formula; symmetry; functional; remark; result
LaGa2(0001) covered by V2AlC(0001); -; ML-r2SCAN+rVV10; this method failed a lab check; interfacial work of separation 3.8 J/m^2
SiGe (21.875% Ge)/Si interface on a (001) Ge substrate; -; ML-HSE06 + SOC; this method failed a lab check; valence band discontinuity ΔEv (positive if higher in Si0.78125Ge0.21875) 0.1 eV
HfTiCd2O6; P-4n2; ML-PBEsol+U; -; static dielectric constant κ 73
Np3Tl6BiSb2Se12; P-1; ML-r2SCAN+rVV10; -; electron effective mass 0.5 m_e